ML-r2SCAN predicts that W₅B₁₈P in P3m1 has a predicted bandgap of 0.00 eV.